Surrogate-model predictions

compound  method  W$_{sep}$ [J/m²]
tetragonal Ir$_3$Si(110) covered by fcc Pt(111)  ML-predicted r2SCAN+rVV10  4.43